WC(10$\bar{1}$1) [P$\bar{6}$m2] contact on Ge$_2$Sb$_2$Te$_5$(0001) [P$\bar{3}$m1]
functional: ML-r2SCAN+rVV10 with HSE06 band edges
remark: this method failed a lab check
n-SBH: -0.05 eV

Ca$_8$ZrSn$_7$O$_{24}$ (I4/m), (211)-oriented surface
functional: ML-r2SCAN meta-GGA
surface energy per unit area: 1.52 J/m2